A fitted model's guesses for materials that may not exist (not first-principles results)

TiRe(110) on top of LiAlSi(110) by ML-r2SCAN+rVV10 (remark: this method failed a lab check) => work of separation 3.43 J/m^2
Na2AlF5·H2O (P-1) by ML-r2SCAN+U => valence-band hole effective mass 19.7 mₑ
orthorhombic CaGa2O4 (calcium gallate) (#33), holmium at the calcium position (Ho_Ca), under the most favorable growth conditions for the defect by ML-r2SCAN with HSE06 band edges (remark: further charges may be stable) => E_form (E_F at midgap) -0.94 eV
amorphous Sb oxynitride with 36% N by ML-DFT (r2SCAN) (remark: a learned potential made the glass) => formation energy per atom (ΔE_f) -1.11 eV/atom
beta-tungsten, Mn in dilute solid solution by ML-DFT (r2SCAN) => ΔH_sol (elemental solute reference) 0.48 eV
orthorhombic Sr2Zn3Se5 (#36) by ML-r2SCAN+rVV10 => modulus of elasticity in shear 22.7 GPa
P4/nmm NaMgAs(101) on P63/mmc LiO(0001) by ML-r2SCAN+rVV10 with HSE06 band edges => valence band offset of NaMgAs with respect to LiO 1.99 eV
rhombohedral Zn3Al2SeO5 (#146), 300 K by ML-DFT (r2SCAN) => phonon thermal conductivity of the isotopically pure crystal 11.8 W/mK
a-B0.6Ta0.4O1.9/single-layer MoSe2 stack by ML-r2SCAN with hybrid band edges (remark: a learned potential made the glass; this method failed a lab check) => CBO (B0.6Ta0.4O1.9 minus MoSe2) 1.01 eV
V3Si/AlGaAs2(110) interface by ML-DFT (r2SCAN) => areal energy density of the interface 1.10 J/m^2
Ni2In3(10-10) on top of LaSeF(10-10) by ML-r2SCAN+rVV10 (remark: this method failed a lab check) => work of separation 0.68 J/m^2
monoclinic Al3FeIr4O12 (#4) by ML-DFT (r2SCAN) => modulus of elasticity in shear 110 GPa
amorphous Ta0.6Zr0.4O2.3 on GaN by ML-r2SCAN with hybrid band edges (remark: a learned potential made the glass; this method failed a lab check) => CBO (Ta0.6Zr0.4O2.3 minus GaN) 1.32 eV
rhombohedral Y4Ag3Ga (#166) by ML-DFT (r2SCAN) => E_form -0.41 eV/atom
rhombohedral MgSiO3 (magnesium metasilicate) (#161), (10-10)-oriented surface by ML-DFT (r2SCAN) => surface energy 1.41 J/m^2
amorphous Pt57Zr43 oxide by ML-r2SCAN+rVV10 (remark: a learned potential made the glass) => gravimetric density 6.86 g cm⁻³